Neural-network predictions (not calculations).

- Ta3Ga in Pm-3n: ML-r2SCAN vibrational zero-point energy 23.3 meV per atom
- Ce₃SiC₂O₂ in No. 51: ML-r2SCAN vibrational zero-point energy 56.3 meV per atom
- Hf(P2S6)2 in I41/a: ML-r2SCAN vibrational zero-point energy 51.5 meV per atom
- SrGaO₃ in No. 14: ML-r2SCAN vibrational zero-point energy 60.0 meV per atom
- Cs₃NaPd₄O₄ in No. 139: ML-r2SCAN vibrational zero-point energy 38.6 meV per atom
- SrLaNiRuO₆ in No. 7: ML-r2SCAN+U vibrational zero-point energy 58.8 meV per atom
- Hf2Pd2MgSb in P-1: ML-r2SCAN vibrational zero-point energy 26.3 meV per atom
- Ca₃ZnSi₅O₁₄ in No. 150: ML-r2SCAN vibrational zero-point energy 87 meV per atom
- Na₂Pt(SeO₃)₂ in No. 12: ML-r2SCAN vibrational zero-point energy 61.4 meV per atom
- Y₄CTe₄ in No. 21: ML-r2SCAN+rVV10 vibrational zero-point energy 29.2 meV per atom
- Y₆Cr₃Cu₉O₂₀ in No. 2: ML-r2SCAN+U vibrational zero-point energy 60.7 meV per atom
- LiSnB6 in Cmce: ML-r2SCAN vibrational zero-point energy 104 meV per atom